Learned estimates of DFT results for possibly hypothetical materials (not first-principles results):

Formula & Method & Interfacial energy σ [J m⁻²] \\
\hline
LaIr5 on BeTe(110) & ML-r2SCAN & -0.49 \\
GaAs (001) contacted by PtCoO$_2$ & ML-r2SCAN & -1.72 \\
diamond (001) contacted by TiGa$_3$ & ML-r2SCAN & 3.73 \\
CdS (0001) contacted by Cr$_3$Si & ML-r2SCAN & 1.47 \\
GaSb (001) contacted by Ni$_5$Ga$_3$ & ML-r2SCAN & 0.92 \\
NiSi2 on ZnTe(110) & ML-r2SCAN & 1.06 \\
AlN (10$\bar{1}$0) contacted by TaCr$_2$ & ML-r2SCAN & 2.79 \\
ZnS (110) contacted by IrO$_2$ & ML-r2SCAN & -0.11 \\
Si (001) contacted by Ni$_2$In$_3$ & ML-r2SCAN & 0.75 \\
ScCu on H-terminated diamond(001) & ML-r2SCAN & 1.47 \\
GaN (0001) contacted by Yb & ML-r2SCAN & 0.02 \\
α-Ga$_2$O$_3$ (0001) contacted by ErSb & ML-r2SCAN & -3.31 \\
ZnTe (110) contacted by MgLa & ML-r2SCAN & -1.95 \\
AlN (000$\bar{1}$) contacted by Ca$_5$Si$_3$ & ML-r2SCAN & 1.55 \\
SiGe (110) contacted by CaBi$_2$ & ML-r2SCAN & 0.37 \\
AlSb (110) contacted by Re & ML-r2SCAN & 1.35 \\
AlGaSb$_2$ (110) contacted by ScIr & ML-r2SCAN & 0.48 \\
CdSe (0001) contacted by Hf$_5$Sn$_3$ & ML-r2SCAN & -0.36 \\
4H-SiC (000$\bar{1}$) contacted by ErPt$_3$ & ML-r2SCAN & 1.00 \\
F-terminated diamond (110) contacted by V & ML-r2SCAN & -2.83 \\
AlP (110) contacted by Pt$_7$Cu & ML-r2SCAN & -0.84 \\
PtGa2 on Si(111), with segregated As & ML-r2SCAN & 0.50 \\
GaAs (001) contacted by CoSi$_2$ & ML-r2SCAN & 1.63 \\
TiSe on Si(001), with segregated Sc & ML-r2SCAN & 0.77 \\